Estimated by a model fitted to DFT

estimated HSE06 predicts that the nearest-neighbour configuration of one C atom in place of a host O atom and the V_O defect in cubic Sc2O3 (remark: shallow levels aren't counted) has a E(+6/+4) − E_VBM of 2.25 eV. surrogate HSE06 predicts that the nearest-neighbour configuration of N occupying one Te site and the Ag-on-Cd substitution in cubic CdTe has an energy lowering upon pairing, Ag_Cd(-1) + N_Te(-1) → Ag_Cd–N_Te(-2) of -0.28 eV. ML-estimated HSE06 predicts that a complex of a Be_Hf substitution and a Ni interstitial in HfO2 (Pca21) (remark: shallow levels aren't counted) has a thermodynamic -2/-4 level above the valence band of 5.81 eV. estimated HSE06 predicts that interstitial N atoms with charge -1 in SiC (3C) has a diffusion barrier of 2.44 eV. estimated HSE06 predicts that a nearest-neighbor pair of a fluorine atom at an interstitial site and beryllium substituting for indium in crystalline InGaZnO4, with Ga and Zn ordered in rows has a binding energy associated with Be_In(-1) + F_i(-1) → Be_In–F_i(-2) of -0.18 eV. ML-predicted HSE06 gives Ag(i) [0] in C (Fd-3m) (diamond-cubic) an activation energy for migration of 1.75 eV. ML-predicted HSE06 gives mobile interstitial I with charge -1 in SnO2 (rutile) a migration barrier of 0.61 eV. ML-predicted HSE06 predicts that a C interstitial beside a Fe atom occupying a Si site in β-Si3N4 has a binding energy (Fermi level at the conduction band's bottom) of -1.1 eV. ML-estimated HSE06 gives a nearest-neighbor pair of an extra, interstitial O atom and a Li interstitial in Hf0.5Zr0.5O2 in hafnia's polar orthorhombic form, with Hf and Zr in alternate (001) planes (remark: shallow levels aren't counted) a distance of the +1/-1 level below the conduction band of 3.54 eV. surrogate HSE06 predicts that the Sn_Ge-Fe_i pair in zinc-blende SiGe (an ordered alloy) has a binding energy (attraction positive) for Sn_Ge(0) + Fe_i(+1) → Sn_Ge–Fe_i(+1) of 0.09 eV. ML-predicted HSE06 predicts that As on N's site next to Mn on Al's site in w-AlN has an energy lowering upon pairing, As_N(0) + Mn_Al(-1) → As_N–Mn_Al(-1) of 0.32 eV. ML-estimated HSE06 gives a Cu atom occupying a Ga site paired with Te on the N site in wurtzite GaN a binding energy (positive if they attract) (Cu_Ga(-2) + Te_N(+1) → Cu_Ga–Te_N(-1)) of 1.78 eV.